Rough figures, taken from calculations and perturbed at random.

Checked the approximate HSE06+SOC segregation energy from the bulk for Ga for Si in plane 1 (site 3, with 2 Ti and 3 Si as neighbours) at a contact of amorphous Ti0.50Si0.50 on Si, sample 15 and got about -1.36 eV.
When the S(O)-P(Si) complex in low quartz (silica) is treated with approximate DFT-HSE06, the transition level above valence band (+2/+1) is about 0.13 eV.
The approximate dielectric-dependent hybrid+SOC data give the electron barrier from the first layer into the second for β-AlGaO3/β-Al1.5Ga0.5O3 on β-AlGaO3(001) as about 0.68 eV.
The approximate DFT-HSE06 data give the binding energy (positive if they attract) (between neutral defects) for P on Si's site next to a vacancy of O in α-quartz SiO2 (P3221) as 1.38 eV.
Note that the approximate DFT-r2SCAN transition level above valence band (-1/-2) for the B(C)-B(C) complex in cubic diamond (carbon) is about 2.25 eV.
In the approximate DFT-r2SCAN description of niobium-vacancy-assisted migration of niobium-site platinum in bcc niobium, the vacancy formation energy is about 2.8 eV.
The approximate r²SCAN with HSE06 band edges value of the hole barrier for HfSiO4 with a crystalline HfN metal gate, interfacial oxygen 2 nm⁻² (remark: a learned potential made the glass; doubtful) is about 4.38 eV.
Checked the approximate DFT-HSE06 migration barrier (in all three dimensions) for diffusion of interstitial iron in rhombohedral lithium tantalate (3+ charge state, unpaired electrons: 5) (remark: If the spin changes on the way, to 3 unpaired electrons, the barrier in r2SCAN could be as low as 2.51 eV) and got about 2.4 eV.
This section concerns diffusion of interstitial phosphorus in rutile germanium dioxide (3+ charge state), whose migration barrier (in all three dimensions) in approximate DFT-HSE06 is about 2.64 eV.
The short answer is that the approximate DFT-r2SCAN segregation energy at the deepest site for I in Pt at 450 K is about -1.48 eV.
In the approximate DFT-r2SCAN description of diffusion of interstitial gallium in diamond-cubic germanium (1+ charge state), the migration barrier (in all three dimensions) is about 0.65 eV.
[approximate r²SCAN+rVV10 with HSE06 band edges] The hole barrier from the lower sheet into the upper for an YOI/MoTe2 van der Waals heterostructure (remark: this method failed a lab check: barrier for holes) is 1.55 eV.
Property: migration barrier (along [0 0 1]); system: diffusion of interstitial nickel in zircon-type ZrSiO4 (2+ charge state, unpaired electrons: 2); approximate DFT-HSE06 value: about 0.88 eV.
The approximate DFT-HSE06 result for the binding energy (positive if they attract) (between neutral defects) of C on Si's site next to O on C's site in 4H-SiC (P63mc) is 1.92 eV.
In the case of the La(Zr)-Al(Si) complex in ZrSiO4 (zirconium silicate) (No. 141), the binding energy (positive if they attract) (between neutral defects) from approximate DFT-HSE06 is about -0.2 eV.
